All values below are estimates from a machine-learned model of what the named method would give, not calculations or measurements. Some random noise has been added.

Going by ML-HSE, the trapping energy (energy released when the neutral cluster binds one more neutral interstitial) for a dopant-vacancy complex of composition B3V in diamond-cubic Ge with an interstitial sodium atom attached should be about 3.1 eV.
Density functional theory with ML-HSE puts the pairing energy (positive if bound) for neutral defects for a Zn interstitial paired with a Co interstitial in zincblende Si0.5Ge0.5 (F-43m, no. 216, alloy with ordered site occupancy) at 0.64 eV.
Within ML-HSE, the interstitial trapping energy for a vacancy whose nearest neighbours include four Mg in Ge after capturing an interstitial nickel atom (remark: all defects neutral) comes to 1.4 eV.
The ML-HSE value of the attachment energy (one extra neutral interstitial joining a neutral cluster, positive if bound) for a vacant site bordered by two Mg in substitutional positions in Ge after capturing the Li_i defect is about 0.9 eV.
Our ML-HSE estimate of the E_bind (isolated defects minus complex) for neutral defects for the Zr interstitial adjacent to a substitutional B impurity (Zr_i–B_Si) in Si-I is 1.64 eV.
Modelling a vacancy whose nearest neighbours include four Al in α-germanium with ML-HSE, one finds that the cluster binding energy (isolated neutral vacancy and dopants minus the neutral cluster) is 1.9 eV.
According to ML-HSE, the E_bind (energy released on pairing) for neutral defects for the (Sb_Si–Pd_i) defect complex in Si equals 0.5 eV.
For reference, the ML-HSE incremental binding energy (separate cluster and interstitial minus the combined complex, all neutral) for the defect in silicon made by adding the chlorine interstitial to a vacancy with four As on neighbouring lattice sites is about 1.4 eV.
As for the complex formed when an interstitial cobalt atom joins a monovacancy with one In substituted in its first shell in α-germanium, the sequential binding energy (energy with which the preformed neutral cluster holds one further neutral interstitial) with ML-HSE comes out at 2.47 eV.
The ML-HSE result for the binding energy (positive if they attract) (between neutral defects) of the C–Sb complex (C$_{\mathrm{i}}$–Sb$_{\mathrm{Ge}}$) in α-germanium is about 0.8 eV.
Evaluating the complex binding energy (neutral defects, positive = bound) for a F_Ge-Ti_i pair in α-germanium with ML-HSE gives 2.2 eV.
The ML-HSE data give the E$_{b}$ (neutral defects, energy released on pairing) for Ag on Si's site next to Sc on Si's site in diamond cubic Si (Fd-3m) as 1.8 eV.
With the ML-HSE functional, the binding energy Eb for neutral pair from neutral constituents (isolated defects minus complex) for a rhenium-vacancy complex (VSi–ReSi) in Si (elemental silicon) works out to 2.0 eV.
The ML-HSE value of the pair binding energy (neutral pair from neutral constituents, energy cost of separating the pair) for a complex of a substitutional Al dopant and a Mo interstitial in α-Ge is about 1.2 eV.
The ML-HSE value of the capture energy (drop in energy on adding one neutral interstitial to the neutral cluster) for the ruthenium interstitial held at the vacancy-dopant cluster SbV in diamond-cubic Ge is about 3.49 eV.
The ML-HSE functional places the E_b (neutral pair from neutral constituents, energy released on pairing) for a defect pair of Br at the Si position and Pt at the Ge position in zinc-blende SiGe (compositionally ordered alloy) at 1.6 eV.
For the Pt$_{Si}$-Ag$_{i}$ associate in elemental silicon-I, the ML-HSE binding energy E$_{b}$ for neutral pair from neutral constituents (positive means attraction) is 1.6 eV.
ML-HSE predicts the binding energy (positive if they attract) (between neutral defects) for the O_{Ge}–Mnᵢ pair in diamond-cubic Ge to be 2.70 eV.
